Compound  Symmetry  Functional  Universal anisotropy index
Dy3O4  C2/m  ML-r²SCAN+U  0.27
SSe  C2221  ML-r²SCAN+rVV10  4
YNi4Si  P6/mmm  ML-r2SCAN meta-GGA  0.10
Li3ZnGa6  R-3m  ML-r²SCAN+rVV10  1.3